| Crystal | Symmetry | Theory | Cohesive energy with spin-orbit coupling [eV/atom] |
|---|---|---|---|
| Ti2VIn9 | P4/mmm | ML-r2SCAN meta-GGA | 2.97 |
| monoclinic La3Al5GaAg2Pd15Au6 | C2/m | ML-r2SCAN meta-GGA | 4.47 |